Estimates, from a fitted model

Columns: ML-estimated lattice constant a [ångströms]; ML-estimated bulk modulus [GPa]
Fe4SiCl6O [R3m]: 9.61, 27.3
Fe1.78Si1.22O4 [#227]: 8.47, 204
Na5.34Sr0.66AlAs4 [#186]: 8.93, 32.5
PdPt3 [Fm-3m]: 4.259, 262
Ti3PtC2 [#194]: 3.147, 220
TbSCl [#129]: 4.613, 65
Mn0.7Cs1.3PdSi2 [P-3m1]: 6.85, 24.7
CsCa0.99Tm0.01Br3 [#221]: 5.951, 19.0
CaLiP [P63/mmc]: 4.604, 49.9
Pr2Mn16.15Au0.85C1.77 [R-3m]: 7.76, 108
TbNb6Zn6 [P6/mmm]: 6.205, 141
AgAl5S8 [#227]: 9.45, 89
Sc0.56Al0.44N [Fm-3m]: 3.842, 221
Sr2Ir0.05Ru0.95O4 [I4/mmm]: 3.893, 157
Dy4Si2S2.1Se0.9O7 [#141]: 10.55, 124
Mg5Pt2 [#194]: 6.71, 74